crystal	space group	system	theory	remark	result
Mn₃Cu₅ intermetallic	Cmmm	neutral manganese vacancy, Mn-rich	ML-DFT (r2SCAN)	-	formation energy 1.24 eV
CaScBO4	Pnma	-	ML-DFT (r2SCAN)	-	isotropic average of the lattice thermal conductivity tensor at room temperature without isotopic disorder (phonon Boltzmann equation, r2SCAN meta-GGA) 5.9 W m-1 K-1
Si₀.₃₆W₀.₃₃Co₀.₂Zn₀.₁₁ glass	-	-	ML-DFT (r2SCAN)	a learned potential made the glass	E_form 0.01 eV per atom
ordered Al₀.₅Ga₀.₅F₃	Fm-3m	-	ML-hybrid DFT (HSE06)	-	optical dielectric constant 1.94